Hg0.1875Zn0.625Cd0.1875S0.4375Se0.5625/In0.875Al0.0625Ga0.0625As heterojunction, coherently strained to (110)-oriented In0.125Ga0.875As | ML-HSE06 + SOC (remark: this method failed a lab check) | conduction band discontinuity ΔE_c (positive if higher in In0.875Al0.0625Ga0.0625As): -0.07 eV
ScSiS3 (R-3, No. 148), antisite Si on the Sc sublattice (Si_Sc) | ML-r²SCAN+rVV10 with HSE06 band edges (remark: further charges may be stable) | E(+/0) - E_VBM: 1.86 eV
Mg24Pt16Zn9 (R3m, No. 160) | ML-DFT-r2SCAN | compression modulus: 98 GPa
Ca3Au on a CdS(10-10) substrate | ML-r²SCAN with HSE06 band edges (remark: this method failed a lab check) | n-type barrier height: -0.27 eV
YPb2 on a GaSb(100) substrate | ML-DFT-r2SCAN | interface energy: -0.13 J m-2
Zr (P63/mmc), dilute Ge solute | ML-DFT-r2SCAN | enthalpy of dissolution of the solute from its elemental form: -1.07 eV
YPtAuCd(310) surface (F-43m, No. 216) | ML-r²SCAN+rVV10 | work function Φ: 3.84 eV
Li4Mg2Mn2Sc3AlO12 (C2) | ML-r²SCAN+U and HSE06 | ion-clamped dielectric constant: 3.62
Ga5Si2BO13(11-1) surface (Pm, No. 6) | ML-DFT-r2SCAN | surface energy σ: 0.98 J m-2
MgNi2Bi (P4/mmm), (110) surface | ML-DFT-r2SCAN | work function Φ: 3.98 eV
GeSi2O2 (C2, No. 5) | ML-DFT-HSE06 | predicted band gap: 1.53 eV
Sc5Si3 on a Si(111) substrate, with segregated Ag | ML-r²SCAN with HSE06 band edges (remark: this method failed a lab check) | n-type barrier height: 0.23 eV
CaLaRh (Pnma) | ML-DFT-r2SCAN | predicted band gap: 0.00 eV
Bi2Se3(0001) with a TiO2(110) [P42/mnm] overlayer | ML-r²SCAN+rVV10 (remark: this method failed a lab check) | work of separation: 0.24 J m-2
monolayer GeSe on AuIn2(111) | ML-r²SCAN+rVV10 | ideal work of separation (unrelaxed): 0.65 J m-2
Gd2MoO3(ZrO3)3 (P-1, No. 2) | ML-DFT-r2SCAN | hole effective mass: 5.4 mₑ
Ag(111)/La-terminated X1 oxyorthosilicate-type La2SiO5(010) stack | ML-r²SCAN+rVV10 with HSE06 band edges | n-type barrier height: 2.65 eV
Mg5(GaO3)3F (Pnma), interstitial F | ML-r²SCAN with HSE06 band edges (remark: further charges may be stable) | E(0/−) - E_VBM: 1.98 eV
BaWS4 (C2) | ML-DFT-r2SCAN | conduction-band effective mass: 1.32 mₑ
Zn3CoAs2O9(103) surface (Pmmm, No. 47) | ML-r²SCAN+U+rVV10 | surface energy σ: 1.01 J m-2
La5RuIr2(31-1) surface (Cm, No. 8) | an ML model of the study of adsorption in HSE06 (starting from r²SCAN's structures) | DFT-HSE06 adsorption energy of atomic hydrogen: -0.83 eV
amorphous SiTiScON (27.3 at.% Si, 4.2 at.% Ti, 3.5 at.% Sc, 58.5 at.% O and 6.5 at.% N) | an ML model of a learned potential | dens.: 2.49 g/cm³
Cu2CdSiSe2S2 (C2), C on Se's site | ML-DD-RSH-CAM (remark: further charges may be stable) | E(0/−) - E_VBM: 1.40 eV
Bi2Te2S(0001) with a CuAlS2(110) overlayer | ML-r²SCAN+rVV10 (remark: this method failed a lab check) | work of separation: 0.22 J m-2
Ag2MgGeS4 (I-4, No. 82) | ML-DFT-r2SCAN (remark: without LO-TO splitting) | top zone-centre optical mode: 380 cm^-1
CsSnS3 (P-1), neutral Sn vacancy, Sn-rich | ML-r²SCAN+rVV10 | defect formation energy: 2.77 eV
La3RuW5 (I4/mcm), (111) surface | ML-r²SCAN+rVV10 | work function Φ: 2.91 eV
Cs3K3Ge2Te6 (C2/c, No. 15) | ML-HSE06+D3 | E_form: -0.92 eV per atom
amorphous Si86Y14 oxynitride with 61% N | ML-r²SCAN+rVV10 (remark: a learned potential made the glass) | dens.: 3.23 g/cm³
YInS3(111) surface (P1, No. 1) | ML-DFT-r2SCAN | ionization potential: 6.30 eV
InGa6Sb29 (P3m1) | ML-r²SCAN+rVV10 | shear modulus: 24.0 GPa
YSi on CdSe(000-1) | ML-DFT-r2SCAN | interface energy: -1.38 J m-2